Within ML-r2SCAN+U, the (11-20) surface of Nd3Mn2Sb3O14 (space group R-3m) is found to have a surface energy per unit area of 1.37 J m-2.
Within ML-r2SCAN, the (1 0 0) surface plane of Rh<sub>7</sub>Cu<sub>3</sub>In<sub>4</sub>La<sub>6</sub> (space group I-4m2) is found to have a surface energy per unit area of 1.07 J m-2.
The (11-26) surface plane of Dy₂SSn (space group R3m) was studied in ML-r2SCAN+rVV10, where its surface energy per unit area equals 1.06 J m-2.
The (2 0 -1) surface plane of TiHf<sub>3</sub>Sb<sub>8</sub> (space group Cm) was studied in ML-r2SCAN, where its surface energy per unit area equals 0.63 J m-2.
The (0 0 1) surface plane of Ni<sub>12</sub>NbSi<sub>3</sub> (space group P4/mmm) was studied in ML-r2SCAN, where its surface energy per unit area equals 2.43 J m-2.
The (10-14) surface plane of Hf<sub>2</sub>SrNa<sub>2</sub>N<sub>4</sub> (space group R-3m) was studied in ML-r2SCAN, where its surface energy per unit area equals 0.74 J m-2.
Within ML-r2SCAN+rVV10, the (1 0 -2) surface plane of Cu<sub>2</sub>BiSbS<sub>4</sub> (space group Pm) is found to have a surface energy per unit area of 0.48 J m-2.
The (100) surface of Si(SeO3)2 (space group P21/c) was studied in ML-r2SCAN, where its surface energy per unit area equals 0.65 J m-2.
The (1 1 2) surface plane of Ga<sub>3</sub>AgP<sub>2</sub>Te<sub>2</sub> (space group P-4m2) was studied in ML-r2SCAN+rVV10, where its surface energy per unit area equals 0.61 J m-2.
Within ML-r2SCAN, the (1 0 0) surface plane of AlIrZr<sub>4</sub> (space group I422) is found to have a surface energy per unit area of 1.90 J m-2.
The (2 0 1) surface plane of CdRh (space group P2<sub>1</sub>3) was studied in ML-r2SCAN, where its surface energy per unit area equals 1.31 J m-2.
Within ML-r2SCAN, the (001) surface of Pd8Re (space group C2/m) is found to have a surface energy per unit area of 1.64 J m-2.
Within ML-r2SCAN, the (3 2 1) surface plane of Al<sub>2</sub>Ag (space group I4/mcm) is found to have a surface energy per unit area of 0.90 J m-2.
Within ML-r2SCAN+rVV10, the (0001) surface of Ti2GeTe (space group P63/mmc) is found to have a surface energy per unit area of 1.26 J m-2.
The (100) surface of LaCuSi3 (space group I4mm) was studied in ML-r2SCAN, where its surface energy per unit area equals 0.87 J m-2.
The (2 1 1) surface plane of CuZr<sub>4</sub>P (space group I422) was studied in ML-r2SCAN, where its surface energy per unit area equals 1.83 J m-2.
Within ML-r2SCAN, the (1 1 1) surface plane of CoLi<sub>2</sub>Si (space group P-43m) is found to have a surface energy per unit area of 0.82 J m-2.
Within ML-r2SCAN, the (0001) surface of Ti21Al9In7O8 (space group P-3m1) is found to have a surface energy per unit area of 0.63 J m-2.
The (10-11) surface plane of Ta<sub>30</sub>In<sub>5</sub>Cu<sub>3</sub>GeBi<sub>18</sub>N (space group P-31m) was studied in ML-PBEsol, where its surface energy per unit area equals 1.03 J m-2.
The (0 0 1) surface plane of Ni<sub>4</sub>Hf<sub>3</sub>Sb<sub>2</sub>As<sub>2</sub> (space group I-42m) was studied in ML-r2SCAN, where its surface energy per unit area equals 1.65 J m-2.
The (2 0 1) surface plane of Sn<sub>2</sub>MoZr<sub>2</sub> (space group P4/mbm) was studied in ML-r2SCAN, where its surface energy per unit area equals 1.36 J m-2.
Within ML-r2SCAN, the (1 1 0) surface plane of AlNiBa (space group P2<sub>1</sub>3) is found to have a surface energy per unit area of 0.68 J m-2.
A (21-31) slab of AgZn₃NbPu₃O₁₂ (space group R-3, #148) was studied in ML-r2SCAN+rVV10, where its surface energy per unit area equals 1.19 J m-2.
The (1 0 0) surface plane of Au<sub>15</sub>Pd<sub>2</sub>Ba<sub>2</sub> (space group Fm-3) was studied in ML-r2SCAN, where its surface energy per unit area equals 0.90 J m-2.